crystal & symmetry & case & theory & remark & result \\
\hline
interface of Sr0.5Pb0.5SnO3 with CaZrO3, strained to NdGaO3 (001) & - & - & an ML model of a dielectric-dependent hybrid with spin–orbit coupling & this method failed a lab check & hole barrier from the first layer into the second 1.00 eV \\
interface of Al0.4375Ga0.5625As0.8125Sb0.1875 with GaSb, strained to InP (001) & - & - & ML-HSE06 with spin–orbit coupling & this method failed a lab check & hole barrier from the first layer into the second -0.79 eV \\
RuSb & Pm-3m, no. 221 & - & ML-r2SCAN & - & shear modulus 44.2 GPa \\
TaNi2Ga on GaSb(110) & - & - & ML-r2SCAN & - & interface energy 0.82 J/m² \\
CrCuS2 & P3m1, no. 156 & at T = 300 K & ML-r2SCAN & - & isotopically pure lattice thermal conductivity 4.0 W/(m K) \\
CeNi4Ge3 & C2/c & (100) surface & ML-RPBE & - & adsorption energy of N by RPBE -0.56 eV \\
Ir(001) on ZrN(110) (rock salt structure) & - & - & ML-r2SCAN+rVV10 & this method failed a lab check & work of separation 4.54 J/m² \\
V2C on 4H-SiC(0001) & - & - & ML-r2SCAN & - & interface energy 2.67 J/m² \\
MgNiPbO4 & Imma & - & ML-r2SCAN+U & without LO-TO splitting & top optical phonon 608 cm⁻¹ \\
amorphous Cu72La28 oxynitride with 17% N & - & - & ML-r2SCAN & a learned potential made the glass & static dielectric constant 18.3 \\
C8H8N2S & P2_1, no. 4 & - & ML-r2SCAN+rVV10 & - & energy of formation 0.01 eV per atom \\
WGd2O6 & I4_1/acd, no. 142 & - & ML-r2SCAN & - & mean electron mass 3.6 electron masses \\
AlN2O6F & R-3, no. 148 & F-site S & ML-HSE06 & further charges may be stable & transition level above valence band (0/-1) 3.92 eV \\
Cs2MoOCl5 & Cmcm & - & ML-r2SCAN+U & - & hole mass 15.0 m_e \\
V3Ir on InGaAs2(110) & - & - & ML-r2SCAN with HSE06 band edges & this method failed a lab check & electron barrier -0.08 eV \\
nitrogen in tantalum at 750 K & - & - & ML-r2SCAN & - & free energy of segregation to grain boundaries -1.25 eV \\
WIn6O12 & R-3, no. 148 & Be in an interstitial position & an ML model of the study of a defect (r2SCAN, against HSE06's band edges, with one trapped carrier's self-interaction removed) & further charges may be stable & defect's formation energy in mid-gap, under the growth that favours it -0.77 eV \\
Ca7V6O19 & P-1 & (131) surface & ML-r2SCAN+U+rVV10 & - & ionization potential 4.51 eV \\
Li2MnNpS4 & P2/m & Np and Li on each other's sites, charge: 0 & ML-r2SCAN+rVV10 & - & energy to exchange two nearby atoms 0.75 eV \\
Au3Zn on InAlAs2(001) & - & - & ML-r2SCAN & - & interface energy 0.48 J/m² \\
Pt5Cu4Mg & P4/mmm, no. 123 & - & ML-r2SCAN & - & shear modulus 65 GPa \\
HfY4P5(10-11) surface & R-3m, no. 166 & - & ML-r2SCAN & - & work function 3.14 eV \\
HfMo2 on CdTe(110) & - & - & ML-r2SCAN with HSE06 band edges & this method failed a lab check & electron barrier -0.04 eV \\
amorphous In70Ti30 oxide & - & - & ML-r2SCAN with HSE06's shift & a learned potential made the glass; this method failed a lab check & predicted Tauc gap 3.23 eV \\